Surrogate-model predictions

crystal & symmetry & case & method & result \\
\hline
C & - & Ti atom at an interstitial site carrying total charge +1, diamond-cubic & ML-estimated r2SCAN & migration enthalpy 2.38 eV \\
rock-salt MgO & - & Na interstitial with charge +1 & ML-predicted HSE06 & kinetic barrier to long-range diffusion 1.05 eV \\
TiC & - & Cr_C with a neighbouring V_C, rock-salt & estimated r2SCAN & migration barrier 4.79 eV \\
SiC & P63mc & Sn substituting Si and migrating via a Si vacancy in charge state -1, 4H & surrogate r2SCAN & energy barrier for diffusion (excluding formation) 3.73 eV \\
bixbyite Sc₂O₃ & Ia-3, cubic & interstitial vanadium diffusion, triply positive & ML-estimated HSE & migration barrier 1.86 eV \\
YOF & - & N interstitial, q = -1, rhombohedral & ML-HSE06 & migration barrier 1.63 eV \\
HfO2 & Pca21 & Au migration by the interstitial mechanism, polar orthorhombic, charge 0 & ML-predicted r2SCAN & migration barrier 1.3 eV \\
tetragonal ZrO2 & - & Cr interstitial in the 0 charge state & ML-estimated r2SCAN & long-range migration barrier 1.68 eV \\